{"formula": "monoclinic PaSbS4", "sg": "C2/m, #12", "xc": "ML-r2SCAN+rVV10 shifted to the HSE06 gap", "efficiency of an ideal solar cell 0.5 μm thick by direct absorption [%]": 13.3}
{"formula": "triclinic Hf2Mg3NbCu12", "sg": "P-1, #2", "xc": "ML-r²SCAN", "mean sound speed [km/s]": 2.83}
{"formula": "hexagonal LuIr3B2", "sg": "P6/mmm, #191", "case": "neutral boron monovacancy (V_B), B-rich limit", "xc": "ML-r²SCAN", "change of net moment [μB]": 0.00}
{"formula": "tetragonal Zr2ZnGe", "sg": "P4/mmm, #123", "xc": "ML-r²SCAN", "Debye temperature [K]": 336}
{"formula": "cubic CuGaCr4Se8", "sg": "F-43m, #216", "case": "T/K = 300", "xc": "ML-r²SCAN", "lattice thermal conductivity in 100 nm grains [W/(m K)]": 4.6}
{"formula": "monoclinic Ag2HgGeTeSe3", "sg": "Cm, #8", "case": "T/K = 300", "xc": "ML-r2SCAN+rVV10", "lattice thermal diffusivity [mm²/s]": 0.280}
{"formula": "VCrAl2", "sg": "P4/mmm", "xc": "ML-r²SCAN", "interband ε2 (0.5 eV)": 29.8}
{"formula": "triclinic NiPdS3", "sg": "P-1, #2", "xc": "ML-r2SCAN+rVV10", "bulk over shear modulus": 2.22}
{"formula": "triclinic Sc2V3O8", "sg": "P-1, #2", "xc": "ML-PBEsol+U", "electronic polarisability [Å³ per formula unit]": 23.4}
{"formula": "Al0.25Ga0.75Sb0.3125P0.6875–GaSb0.3125P0.6875 heterointerface, pseudomorphic on In0.25Al0.75As(001)", "xc": "ML-HSE06 + spin-orbit coupling", "estimated second layer's gap [eV]": 1.21}
{"formula": "tetragonal Sc26CrSi26", "sg": "P4/m, #83", "xc": "ML-r²SCAN", "net moment [μB per atom]": 0.001}
{"formula": "monoclinic YHoBr3", "sg": "C2/m, #12", "xc": "ML-HSE06+D3", "remark": "4f levels left out", "estimated least direct gap [eV]": 1.36}
{"formula": "Ba4PbIr", "sg": "P4/mmm", "xc": "ML-r2SCAN+rVV10", "lowest plasmon [eV]": 8.3}
{"formula": "tetragonal Na2ZrI5Br", "sg": "I4mm, #107", "xc": "ML-r2SCAN+rVV10", "electron mass (along c) [m_e]": 2.48}
{"formula": "MgZnInBi", "sg": "P21/m", "xc": "ML-r2SCAN+rVV10", "universal anisotropy index": 2.47}
{"formula": "K2LiTa3O9", "sg": "Cmmm", "xc": "ML-r2SCAN shifted to the HSE06 gap", "estimated onset above band gap [eV]": 0.678}
{"formula": "tetragonal Sc2Pt3Mn4Sn", "sg": "P-4m2, #115", "xc": "ML-r²SCAN", "plasmonic quality −ε1/ε2 at 633 nm": 0.06}
{"formula": "Sr3Co21Ir9Ru3Pt2", "sg": "P4/nmm", "xc": "ML-r²SCAN", "interband ε2 (0.5 eV)": 75}
{"formula": "triclinic CaAgTiO3", "sg": "P-1, #2", "xc": "ML-HSE06", "estimated least direct gap [eV]": 1.62}
{"formula": "La5Hf5NiIr", "sg": "I4/mmm", "xc": "ML-r²SCAN", "Young's modulus [GPa]": 70}
{"formula": "orthorhombic La2Cr12FeSi13", "sg": "Amm2, #38", "xc": "ML-r²SCAN", "size of the spin polarisation at Fermi level [%]": 0.8}
{"formula": "orthorhombic Zr2ON2(110) surface", "sg": "Cmc2_1, #36", "xc": "ML-r²SCAN", "estimated gap at face [eV]": 2.30}
{"formula": "monoclinic Dy18H12N2FeS2", "sg": "P2_1/c, #14", "xc": "ML-r2SCAN+rVV10", "remark": "4f moments left out", "net moment [μB per atom]": 0.002}
{"formula": "triclinic Bi4V2O11", "sg": "P-1, #2", "xc": "ML-r²SCAN", "hole polaron binding [meV]": 217}